Surrogate-model predictions

Formula	Functional	Remark	Work of separation W_sep [J/m²]
orthorhombic Sr3GeO(100) with a perovskite KTaO3(110) overlayer	estimated r2SCAN+rVV10	-	1.16
rhombohedral Ba3Nb2O8(01-12) with a cubic ScSb(100) overlayer	estimated r2SCAN+rVV10	this method failed a lab check: work of separation	0.89
zinc-blende ZnTe(110) with an orthorhombic Sc2S3(001) overlayer	estimated r2SCAN+rVV10	-	0.33
Y(0001) on Si3N4(10−10) (β-silicon nitride structure)	estimated r2SCAN+rVV10	this method failed its lab check	3.01
rhombohedral GeTe(11-20) with a cubic CrN(100) overlayer	estimated r2SCAN+rVV10	-	0.87
B2 HoRh(100) with an AlB2-type YSi2(10-10) overlayer	estimated r2SCAN+rVV10	-	4.02
Pnma NiGe(001) on R-3m B6O(01-12)	estimated r2SCAN+rVV10	this method failed a lab check: work of separation	2.56
tetragonal CoPt(001) with a cubic Cu3Au(111) overlayer	estimated r2SCAN+rVV10	-	3.36
Fm-3m Au(111) on Pmmn Cu3Al(100)	estimated r2SCAN+rVV10	-	2.85
Pna21 ZnCl2(010) on P-4m2 CdZnTe2(001) [zincblende (100)]	estimated r2SCAN+rVV10	-	0.67
fcc Au(100) with a tetragonal NbPd3(112) overlayer	estimated r2SCAN+rVV10	-	3.14
tetragonal SrHBr(001) with a tetragonal BiOBr(001) overlayer	estimated r2SCAN+rVV10	-	0.22
cubic Sc2O3(110) with a cubic FeCo(110) overlayer	estimated r2SCAN+rVV10	this method failed a lab check: work of separation	1.26
Pnma PtGe(011) on P6/mmm YSi2(11-20)	estimated r2SCAN+rVV10	-	1.68
P-4m2 Si3Ge(210) [diamond structure (310)] on Pna21 BiInO3(100)	estimated r2SCAN+rVV10	-	1.91
orthorhombic LaGaO3(100) with a fcc Rh(100) overlayer	estimated r2SCAN+rVV10	this method failed a lab check: work of separation	1.84
orthorhombic Te2SO7(010) with a tetragonal ScPO4(110) overlayer	estimated r2SCAN+rVV10	-	0.31
rhombohedral GaF3(0001) with a fcc Au(111) overlayer	estimated r2SCAN+rVV10	this method failed a lab check: work of separation	0.45
AuCu3-type TmIn3(100) with an α-Al(111) overlayer	estimated r2SCAN+rVV10	-	1.66
fcc Rh(100) with an α2-Ti3Al(10-10) overlayer	estimated r2SCAN+rVV10	-	5.89
L12 HfIr3(110) with a tetragonal NbTe4(110) overlayer	estimated r2SCAN+rVV10	-	2.42
tetragonal HfH2(101) with a TaN(11-20) [P-62m] overlayer	estimated r2SCAN+rVV10	-	3.11
P63/mmc WSe2(0001) on R3m CsGeI3(11-20)	estimated r2SCAN+rVV10	-	0.19
hexagonal Ni3N(10-11) with a MAX-phase Zr2InN(0001) overlayer	estimated r2SCAN+rVV10	-	4.85